Q: What does ML-r2SCAN+rVV10 give for the (111) surface plane of barium zinc tungstate (Ba₂ZnWO₆) in Fm3̄m, #225?
A: The surface energy is 1.22 J/m2.

Task: estimate the ML-r²SCAN result for the (0001) surface of ZnGaAsS in R3m.
Answer: surface energy 0.77 J/m2

Q: What does ML-r2SCAN+rVV10 give for C1 Si3 Ti3 W2 (201̄) in C2/m, #12?
A: The surface energy is 2.60 J/m2.

Task: estimate the ML-r2SCAN+rVV10 result for the (001) surface of MgCd3Te4 in P-4m2.
Answer: surface energy 0.42 J/m2

Q: What does ML-r²SCAN give for Ni2 Sb1 Ti1 (001) in I4/mmm, #139?
A: The surface energy is 0.92 J/m2.

Task: estimate the ML-r²SCAN result for Mn4 Se1 Te7 (31̄2̄1) in R3, #146.
Answer: surface energy 0.27 J/m2

Q: What does ML-r²SCAN give for the (100) surface of HoMg2Ga3Pd10 in F-43m?
A: The surface energy is 1.31 J/m2.

Task: estimate the ML-r²SCAN result for N1 Re2 Zr4 (211) in Fd3̄m, #227.
Answer: surface energy 2.32 J/m2

Q: What does ML-r2SCAN+rVV10 give for the (111) surface of ZrI4 in Cmc21?
A: The surface energy is 0.15 J/m2.

Q: What does ML-r2SCAN+rVV10 give for the (11-20) surface of MgV2Se3 in P63/mmc?
A: The surface energy is 1.05 J/m2.

Task: estimate the ML-GGA-PBEsol result for the (010) surface of Hf3In2GaSn2Ge in Pmc21.
Answer: surface energy 1.04 J/m2

Task: estimate the ML-DFT-LDA result for the (310) surface of Sc3PdAs in Pm-3m.
Answer: surface energy 1.28 J/m2

Q: What does ML-r²SCAN give for Mo2 O8 Sn1 (201̄) in C2, #5?
A: The surface energy is 0.50 J/m2.

Q: What does ML-r²SCAN give for Ag7 Cu11 Si2 (111) in Cm, #8?
A: The surface energy is 1.25 J/m2.

Task: estimate the ML-r²SCAN result for Ti1 W7 (001) in C2/m, #12.
Answer: surface energy 3.60 J/m2

Task: estimate the ML-r2SCAN+rVV10 result for Ca3 P3 Sn1 (010) in C2, #5.
Answer: surface energy 0.87 J/m2

Q: What does ML-r²SCAN give for C6 Fe3 N1 Th3 Ti2 (001) in I4̄m2, #119?
A: The surface energy is 1.59 J/m2.

Q: What does ML-r²SCAN give for Sn8 Y11 (211) in I4̄2d, #122?
A: The surface energy is 1.12 J/m2.

Task: estimate the ML-RPBE result for Ba2 Bi1 Te4 (111̄) in C2/m, #12.
Answer: surface energy 0.10 J/m2

Task: estimate the ML-r²SCAN result for Ba1 Hf1 K1 Nb1 O6 (111) in F4̄3m, #216.
Answer: surface energy 1.55 J/m2

Task: estimate the ML-r²SCAN result for Na1 O6 Tc2 Tl1 (001) in P4/mmm, #123.
Answer: surface energy 0.99 J/m2

Q: What does ML-r2SCAN+rVV10 give for the (11-20) surface of MnGa15Bi8Si8 in R3m?
A: The surface energy is 0.81 J/m2.

Task: estimate the ML-r²SCAN result for the (02-21) surface of Rh2VO6 in P321.
Answer: surface energy 1.32 J/m2

Q: What does ML-r²SCAN give for the (20-1) surface of Hf5SiN6 in C2/m?
A: The surface energy is 1.30 J/m2.